Estimated by a model fitted to DFT

Q: What does ML-predicted r²SCAN+rVV10 give for the TaAs2(20-1)/SnS2(0001) interface (remark: this method failed a lab check: work of separation)?
A: The interface separation energy is 0.32 J m-2.